Estimated by a model fitted to DFT

At the estimated HSE06 level, a sulfur–sodium defect pair (S_O–Na_Si) in low quartz (silica) shows a complex binding energy (EF = Ev + Eg/2, isolated defects minus complex) of 3.47 eV.
According to ML-HSE06, a vacancy–gallium defect pair (Vac_Si–Ga_C) in β-silicon carbide has a complex binding energy (Ga_C⁻ + Vac_Si⁰ ⇌ (Ga_C-Vac_Si)⁻, isolated defects minus complex) of 3.25 eV.
According to ML-estimated HSE06, a nitrogen–fluorine defect pair (N_i–F_i) in cubic Cu2O (copper(I) oxide) (space group Pn-3m) has a complex binding energy (F_i⁰ + N_i⁺ ⇌ (F_i-N_i)⁺, isolated defects minus complex) of 1.8 eV.
According to ML-HSE06, a zinc–silicon defect pair (Zn_In–Si_In) in CuAu-type In0.5Ga0.5As (long-range-ordered alloy) has a complex binding energy (neutral pair from neutral constituents, isolated defects minus complex) of 0.88 eV.
At the ML-predicted HSE06 level, a copper–carbon defect pair (Cu_i–C_Hf) in monoclinic hafnia (space group P2_1/c) shows a complex binding energy (neutral pair from neutral constituents, isolated defects minus complex) of 2.96 eV.
At the surrogate HSE06 level, a tellurium–lanthanum defect pair (Te_O–La_Zr) in m-zirconium dioxide shows a complex binding energy (La_Zr⁻ + Te_O⁶⁺ ⇌ (La_Zr-Te_O)⁵⁺, isolated defects minus complex) of 1.71 eV.
At the estimated HSE06 level, a sodium–barium defect pair (Na_In–Ba_In) in bixbyite indium(III) oxide shows a complex binding energy (EF = Ev + Eg/2, isolated defects minus complex) of 0.35 eV.
At the estimated HSE06 level, Cu on Ga's site next to Zn on Ga's site in wurtzite GaN (space group P63mc) shows a complex binding energy (neutral pair from neutral constituents, isolated defects minus complex) of 0.43 eV.
According to estimated HSE06, an oxygen–titanium defect pair (O_i–Ti_C) in cubic C (carbon) (space group Fd-3m) has a complex binding energy (neutral pair from neutral constituents, isolated defects minus complex) of 1.56 eV.
At the ML-predicted HSE06 level, a sodium–vacancy defect pair (Na_i–Vac_Ga) in monoclinic InGaZnO4 (IGZO) (space group P2/m) (long-range-ordered alloy) shows a complex binding energy (Vac_Ga⁰ + Na_i⁺ ⇌ (Vac_Ga-Na_i)⁺, isolated defects minus complex) of 0.82 eV.
At the surrogate HSE06 level, a sulfur–lithium defect pair (S_O–Li_La) in A-type lanthana shows a complex binding energy (neutral pair from neutral constituents, isolated defects minus complex) of 3.41 eV.
According to ML-estimated HSE06, a molybdenum–germanium defect pair (Mo_Hf–Ge_Hf) in hafnon (hafnium silicate) has a complex binding energy (Ge_Hf⁰ + Mo_Hf²⁺ ⇌ (Ge_Hf-Mo_Hf)²⁺, isolated defects minus complex) of 0.08 eV.